Machine-learning estimates for possibly hypothetical materials

| Formula | Space group | Case | Functional | HSE06+D4 adsorption energy of sulfur [eV] |
|---|---|---|---|---|
| K₂Zn₄Po₃Te | P1, triclinic | (010) slab | an ML model of the study of adsorption in HSE06+D4 (starting from r2SCAN's structures) | -0.10 |